Surrogate-model predictions

{"formula": "3C-SiC", "case": "+1 state of interstitial F", "xc": "ML-predicted HSE06", "migration energy [eV]": 2.72}